According to ML-r2SCAN, ZrAl<sub>6</sub>Ga<sub>4</sub>Pb<sub>3</sub>O<sub>20</sub> (C2/m, monoclinic) has an enthalpy of formation of -2.61 eV atom⁻¹. According to ML-r2SCAN+rVV10, Pt<sub>2</sub>Fe<sub>3</sub>S<sub>10</sub> (I222, orthorhombic) has a G of 50 GPa. At the ML-HSE06 + spin-orbit coupling level, GaSb<sub>0.5</sub>As<sub>0.5</sub>/Ga<sub>0.0625</sub>In<sub>0.9375</sub>P, strained to InP (001) (remark: this method failed a lab check) shows a conduction band offset E<sub>c</sub>(In<sub>0.9375</sub>Ga<sub>0.0625</sub>P) − E<sub>c</sub>(GaAs<sub>0.5</sub>Sb<sub>0.5</sub>) of -0.16 eV. At the ML-HSE06 + spin-orbit coupling level, In<sub>0.1875</sub>Ga<sub>0.8125</sub>As<sub>0.8125</sub>Sb<sub>0.1875</sub>/MgSe, strained to ZnS<sub>0.0625</sub>Se<sub>0.9375</sub> (001) (remark: this method failed a lab check) shows a valence band offset E<sub>v</sub>(In<sub>0.1875</sub>Ga<sub>0.8125</sub>As<sub>0.8125</sub>Sb<sub>0.1875</sub>) − E<sub>v</sub>(MgSe) of 2.11 eV. At the ML-r2SCAN level, the (131) NiWC<sub>2</sub> surface (Cmcm, orthorhombic) shows an E<sub>vac</sub> − E<sub>F</sub> of 4.85 eV. At the ML-r2SCAN level, Sr<sub>2</sub>P<sub>6</sub>SnAs (P31m, trigonal) shows a free-carrier plasma frequency of 2.11 eV. At the ML-r2SCAN level, the (100) Sn<sub>2</sub>Rb<sub>2</sub>O<sub>3</sub> surface (Pmm2, orthorhombic) shows a surface formation energy of 0.37 J m⁻². At the ML-r2SCAN level, the Au_In + In_Au antisite pair in In<sub>3</sub>Au<sub>2</sub>Rb (P-3m1, trigonal) (charge: 0) shows an E<sub>f</sub> (close antisite pair) of 0.48 eV. According to ML-r2SCAN, amorphous titanium silicon oxynitride (Ti<sub>0.62</sub>Si<sub>0.38</sub>ON<sub>0.667</sub>) (remark: a learned potential made the glass) has a ΔE<sub>f</sub> of -2.13 eV atom⁻¹. According to ML-r2SCAN+rVV10, Cu2CdGe3S8 (R-3m) (temperature: 300) has a mean κ<sub>lat</sub> at 300 K with no phonon–isotope scattering (r2SCAN phonon BTE) of 4.0 W/m-K. At the ML-r2SCAN level, Ni<sub>2</sub>Mn<sub>5</sub>Zn (I4/mmm, tetragonal) shows a free-carrier plasma frequency of 3.66 eV. According to ML-HSE06 + spin-orbit coupling, Cd<sub>0.9375</sub>Zn<sub>0.0625</sub>Te/Cd<sub>0.3125</sub>Mg<sub>0.6875</sub>S<sub>0.125</sub>Te<sub>0.875</sub>, strained to CdSe<sub>0.5625</sub>Te<sub>0.4375</sub> (110) (remark: this method failed a lab check) has a conduction band offset E<sub>c</sub>(Cd<sub>0.3125</sub>Mg<sub>0.6875</sub>S<sub>0.125</sub>Te<sub>0.875</sub>) − E<sub>c</sub>(Zn<sub>0.0625</sub>Cd<sub>0.9375</sub>Te) of 0.37 eV.